* Na (110)/WSi2 (101) (molybdenum disilicide type): ML-r²SCAN+rVV10 (remark: this method failed a lab check) work of separation 1.53 J/m²
* Rh(111) on Ga2O3(01−12) (corundum structure): ML-r²SCAN+rVV10 (remark: this method failed a lab check) work of separation 1.87 J/m²
* Pd (111)/Ni2Si (210) (Co2Si type): ML-r²SCAN+rVV10 (remark: this method failed a lab check) work of separation 3.98 J/m²
* Pd (001)/Ti-ended TiB2 (0001) (aluminium diboride type): ML-r²SCAN+rVV10 (remark: this method failed a lab check) work of separation 5.81 J/m²
* Tl (0001)/NaTaO3 (010) (orthorhombic perovskite type): ML-r²SCAN+rVV10 (remark: this method failed a lab check) work of separation 0.40 J/m²
* AgMg (110)/TaSi2 (0001) (C40 type): ML-r²SCAN+rVV10 (remark: this method failed a lab check) work of separation 2.38 J/m²
* Os (0001)/CaZrO3 (001) (orthorhombic perovskite type): ML-r²SCAN+rVV10 (remark: this method failed a lab check) work of separation 1.65 J/m²
* Cu3Au(111) on KBr(001) (rock salt structure): ML-r²SCAN+rVV10 (remark: this method failed a lab check) work of separation 0.42 J/m²
* Al (111)/SnO2 (101) (rutile type): ML-r²SCAN+rVV10 (remark: this method failed a lab check) work of separation 2.55 J/m²
* Hf(0001) on LiYF4(112) (scheelite structure): ML-r²SCAN+rVV10 (remark: this method failed a lab check) work of separation 0.92 J/m²
* RuAl (110)/SnO2 (110) (rutile type): ML-r²SCAN+rVV10 (remark: this method failed a lab check) work of separation 1.99 J/m²
* Al3Sc(111) on Ti-ended Ti2AlN(0001) (211 MAX structure): ML-r²SCAN+rVV10 (remark: this method failed a lab check) work of separation 3.88 J/m²
* Pd (001)/TiSi (210) (FeB type): ML-r²SCAN+rVV10 (remark: this method failed a lab check) work of separation 4.42 J/m²
* Na (110)/TaSi2 (10−11) (C40 type): ML-r²SCAN+rVV10 (remark: this method failed a lab check) work of separation 1.31 J/m²
* Ca (111)/BN (0001) (layered boron nitride structure): ML-r²SCAN+rVV10 (remark: this method failed a lab check) work of separation 0.28 J/m²
* Rh(111) on Ti-ended Ti2AlN(0001) (211 MAX structure): ML-r²SCAN+rVV10 (remark: this method failed a lab check) work of separation 6.41 J/m²